Estimated by a model fitted to DFT

compound, theory, ideal work of separation [J/m^2]
Im-3m Na(111) on I41md NbP(101), ML-estimated r2SCAN+rVV10, 1.78